Estimates from a network trained on simulations (not first-principles results):

ML-r2SCAN shifted to the HSE06 gap + SOC run on MgV2Te4O16 (space group P2_1/c) finished: Abbe number = 17
ML-r2SCAN shifted to the HSE06 gap run on BaCa3Si10O6N12 (space group P1) finished: Abbe number = 49
ML-r2SCAN+U+rVV10 shifted to the HSE06 gap run on potassium sodium chromium bromide (K2NaCrBr6) (space group Fm-3m) finished: Abbe number = 14
ML-r2SCAN+rVV10 shifted to the HSE06 gap run on K3Y2BiTe6 (space group C2/m) finished: Abbe number = 5.5
ML-r2SCAN shifted to the HSE06 gap run on Sr5(SbO4)2(SO4)S (space group Pm) finished: Abbe number = 28
ML-r2SCAN shifted to the HSE06 gap + SOC run on Zn3BeSi2O8 (space group R3) finished: Abbe number = 56
ML-r2SCAN shifted to the HSE06 gap run on CsK2RbZn2H8 (space group P-1) finished: Abbe number = 25
ML-r2SCAN shifted to the HSE06 gap run on sodium magnesium ruthenium hydride (NaMg2RuH7) (space group Cc) finished: Abbe number = 26
ML-r2SCAN shifted to the HSE06 gap run on Sr4Sc2TiSb2O14 (space group C2) finished: Abbe number = 36
ML-r2SCAN+rVV10 shifted to the HSE06 gap run on Sr4N2HBr (space group R-3m) finished: Abbe number = 9
ML-r2SCAN shifted to the HSE06 gap run on lead chromium protactinium oxide (PbCrPaO6) (space group P312) finished: Abbe number = 15
ML-r2SCAN shifted to the HSE06 gap run on NaSbF6 (sodium hexafluoroantimonate(V)) (space group R-3) finished: Abbe number = 90